Estimated by a model fitted to DFT

With surrogate r2SCAN, we obtain for migration of interstitial Co in CdTe [F-43m] (zinc-blende, charge +1) a kinetic barrier to long-range diffusion of 0.44 eV.
Calculations on Au in interstitial configuration in charge state -1 in ZnSe [F-43m] (zinc-blende) with ML-r2SCAN yield a long-range migration barrier of 0.75 eV.
Calculations on Mg on C's site next to interstitial Mn in diamond (C) with ML-HSE06 (remark: shallow levels aren't counted) yield a transition level above valence band (+2/+1) of 0.99 eV.
With ML-estimated r2SCAN, we obtain for Au in interstitial configuration with charge +2 in TiO2 [I41/amd] (anatase) a migration barrier of 1.35 eV.